IrAsSe (P213, No. 198), vacant As site, in the growth regime where the defect forms most readily by ML-r2SCAN with HSE06 band edges (remark: further charges may be stable) => ΔH_f (E_F = E_VBM + E_g/2) 3.27 eV
Y6CAs2 (P21/c, No. 14) by ML-r2SCAN, quasi-harmonic to first order => mean linear thermal expansion coefficient at 300 K from r2SCAN 9.8 ppm/°C